Approximate values from a learned model:

With ML-r2SCAN with hybrid band edges, we obtain for amorphous P0.7Al0.3O2.2 on InGaP2 (remark: a learned potential made the glass; this method failed a lab check) a conduction-edge offset (barrier for electrons) of 4.18 eV.
With ML-r2SCAN with hybrid band edges, we obtain for the interface between Ta$_{0.8}$Sn$_{0.2}$O$_{2.4}$ and SiGe (remark: a learned potential made the glass; this method failed a lab check) a conduction-edge offset (barrier for electrons) of 0.97 eV.
With ML-r2SCAN with hybrid band edges, we obtain for the interface between Pr$_{0.9}$Zr$_{0.1}$O$_{1.55}$ and 4H-SiC (remark: a learned potential made the glass; this method failed a lab check; 4f levels left out) a conduction-edge offset (barrier for electrons) of -0.10 eV.
Calculations on the interface between Ge$_{0.8}$Sm$_{0.2}$O$_{1.9}$ and GaN with ML-r2SCAN with hybrid band edges (remark: a learned potential made the glass; this method failed a lab check; 4f levels left out) yield a conduction-edge offset (barrier for electrons) of 1.14 eV.